At the ML-r²SCAN+U level, the chromium iron gold fluoride CrFeAuF10 in P-1 shows a hole mass of 9.8 m_e.
According to ML-r²SCAN, Ra2TeO5 in C2/c has a hole mass of 4.5 m_e.